Surrogate-model predictions

Compound & Theory & Remark & Result \\
\hline
zinc gallate (100)/lanthanum fluorosulfide (001) & ML-predicted r2SCAN+rVV10 & - & work per unit area to separate the interface into two free surfaces 1.8 J m-2 \\
scandium monogermanide (001)/YbIn(100) & ML-predicted r2SCAN+rVV10 & - & work per unit area to separate the interface into two free surfaces 1.9 J m-2 \\
K(110) on B-ended MgB2(10−14) (aluminium diboride structure) & ML-predicted r2SCAN+rVV10 & this method has passed no lab check, and failed one on pairs that react & reversible work per unit area to separate the interface into two free surfaces 1 J m-2 \\
bismuth(0001)/rhenium(0001) & ML-predicted r2SCAN+rVV10 & - & work per unit area to separate the interface into two free surfaces 1.5 J m-2 \\
Fd-3m Lu2Ti2O7(110) on Cmc21 BaMgF4(010) & ML-predicted r2SCAN+rVV10 & - & work per unit area to separate the interface into two free surfaces 0.7 J m-2 \\
ferroelectric orthorhombic zirconia(100)/cubic carbon(100) & ML-predicted r2SCAN+rVV10 & - & work per unit area to separate the interface into two free surfaces 2.8 J m-2 \\
Immm Ti3B4(001) on P-43m Cu3NbSe4(110) & ML-predicted r2SCAN+rVV10 & this method failed a lab check: work of separation & work per unit area to separate the interface into two free surfaces 1.8 J m-2 \\
P6/mmm ThNi2(10-10) on P21/m ZrTe3(001) & ML-predicted r2SCAN+rVV10 & - & work per unit area to separate the interface into two free surfaces 2.2 J m-2 \\
gold(111)/niobium pentoxide (100) & ML-predicted r2SCAN+rVV10 & this method failed a lab check: work of separation & work per unit area to separate the interface into two free surfaces 0.5 J m-2 \\
neodymium monoselenide (100)/strontium chloride (111) & ML-predicted r2SCAN+rVV10 & this method failed a lab check: work of separation & work per unit area to separate the interface into two free surfaces 0.4 J m-2 \\
tungsten mononitride (10-10)/potassium arsenide (0001) & ML-predicted r2SCAN+rVV10 & this method failed a lab check: work of separation & work per unit area to separate the interface into two free surfaces 0.8 J m-2 \\
Ti3AlC(100)/PrHg(110) & ML-predicted r2SCAN+rVV10 & - & work per unit area to separate the interface into two free surfaces 2.1 J m-2 \\
barium zincate (10-10)/ceria(111) & ML-predicted r2SCAN+rVV10 & - & work per unit area to separate the interface into two free surfaces 1.2 J m-2 \\
ScAlN2(010) [wurtzite (10-10)]/lanthanum indate (001) & ML-predicted r2SCAN+rVV10 & - & work per unit area to separate the interface into two free surfaces 2.1 J m-2 \\
I4/mmm Mn3Ga(001) on Pm-3m MgAg(100) & ML-predicted r2SCAN+rVV10 & - & work per unit area to separate the interface into two free surfaces 2.4 J m-2 \\
rock salt-type hafnium carbide (001)–rhodium(111) interface & ML-predicted r2SCAN+rVV10 & this method has passed no lab check, and failed one on pairs that react & reversible work per unit area to separate the interface into two free surfaces 3.8 J m-2 \\
BaMoO3(100)/ErMg(100) & ML-predicted r2SCAN+rVV10 & - & work per unit area to separate the interface into two free surfaces 3.5 J m-2 \\
actinium dihydride (111)/indium arsenide (111)A & ML-predicted r2SCAN+rVV10 & this method failed a lab check: work of separation & work per unit area to separate the interface into two free surfaces 1.3 J m-2 \\
sodium pentasulfide (110)/barium zirconate (110) & ML-predicted r2SCAN+rVV10 & - & work per unit area to separate the interface into two free surfaces 0.7 J m-2 \\
tantalum ditelluride (20-1)/IrGe4(0001) & ML-predicted r2SCAN+rVV10 & - & work per unit area to separate the interface into two free surfaces 1 J m-2 \\
barium tritelluride (100)/Ag2BaS2(10-11) & ML-predicted r2SCAN+rVV10 & - & work per unit area to separate the interface into two free surfaces 0.4 J m-2 \\
silver(100)/magnesium diboride (10-11) & ML-predicted r2SCAN+rVV10 & - & work per unit area to separate the interface into two free surfaces 2 J m-2 \\
protactinium(110)/gold(111) & ML-predicted r2SCAN+rVV10 & - & work per unit area to separate the interface into two free surfaces 3.4 J m-2 \\
Pt2Ge(10-10)/RuIn3(001) & ML-predicted r2SCAN+rVV10 & this method failed a lab check: work of separation & work per unit area to separate the interface into two free surfaces 2.8 J m-2 \\
P-31m Ta2N(0001) on Pa-3 PdSb2(100) & ML-predicted r2SCAN+rVV10 & - & work per unit area to separate the interface into two free surfaces 3.1 J m-2 \\
tantalum nitride (11-20) [P-6m2]/barium triselenide (101) & ML-predicted r2SCAN+rVV10 & this method failed a lab check: work of separation & work per unit area to separate the interface into two free surfaces 2.7 J m-2 \\
P63/mmc Mo2GaC(0001) on Im-3m Mo(110) & ML-predicted r2SCAN+rVV10 & - & work per unit area to separate the interface into two free surfaces 5.6 J m-2 \\
P63/mmc PdTe(10-10) on P-4m2 AlGaAs2(100) [zincblende (110)] & ML-predicted r2SCAN+rVV10 & this method failed a lab check: work of separation & work per unit area to separate the interface into two free surfaces 1 J m-2 \\
Im-3m Na(100) on Cmcm ScGe(010) & ML-predicted r2SCAN+rVV10 & - & work per unit area to separate the interface into two free surfaces 0.6 J m-2 \\
titanium disilicide (021) [Cmcm]/gallium phosphide (110) & ML-predicted r2SCAN+rVV10 & this method failed a lab check: work of separation & work per unit area to separate the interface into two free surfaces 1.4 J m-2 \\
Pd2B(110)/titanium diboride (0001) & ML-predicted r2SCAN+rVV10 & - & work per unit area to separate the interface into two free surfaces 4.3 J m-2 \\
lithium(100)/tungsten disilicide (001) & ML-predicted r2SCAN+rVV10 & - & work per unit area to separate the interface into two free surfaces 2.2 J m-2 \\